About these data: all values are estimated by a machine-learned model of the named method and are neither calculated nor measured. Some random noise has been added.

The value we adopt for the surrogate DFT (r2SCAN) interfacial segregation energy (energy at the preferred interface site, taking the semiconductor interior as zero) of one palladium atom in an interstitial position at the Mg/Si(110) interface (remark: an idealized interface) is about -2.33 eV.
The short answer is that the surrogate DFT (r2SCAN) bulk-to-interface transfer energy (dopant energy at the best interface site minus that in the semiconductor) for a single bismuth atom replacing Si at the junction of Al and Si(111) (remark: an idealized interface) is -1.2 eV.
What does surrogate DFT (r2SCAN) give for the minimum segregation energy (interface minus semiconductor interior, at the most favourable site) of interstitial niobium at the interface of Si(111) with an overlayer of CaGe₂ (remark: an idealized interface)? -0.4 eV.
The surrogate DFT (r2SCAN) result for the interfacial segregation energy of the Cu_i defect at the Si(110) face beneath a layer of Y (remark: an idealized interface) is -2.02 eV.
With the surrogate DFT (r2SCAN) functional, the interfacial dopant segregation energy for the Pd_i defect at the boundary between Ge(111) and a film of PtGa₂ (remark: an idealized interface) works out to -1.91 eV.
